Neural-network predictions for known or invented materials.

crystal & space group & functional & transverse sound velocity [km s⁻¹] \\
\hline
orthorhombic CoHfMgO$_{4}$ & Imma & ML-r2SCAN+U & 3.1 \\
Y2Ga2Sn & Cmmm & ML-r2SCAN & 2.6 \\
hexagonal Ag$_{2}$In$_{3}$Ti$_{3}$ & P-62m & ML-r2SCAN & 2.5 \\
LaHf3Al12Si3As & R-3m & ML-r2SCAN & 3.7 \\
Sc2ZrAgO & P4/mmm & ML-r2SCAN & 3.6 \\
orthorhombic PdS$_{3}$SnY & Cmcm & ML-r2SCAN & 2.0 \\
YMg2Bi9 & P63/mmc & ML-r2SCAN & 0.99 \\
hexagonal AsC$_{2}$GeNb$_{4}$ & P-6m2 & ML-r2SCAN & 3.8 \\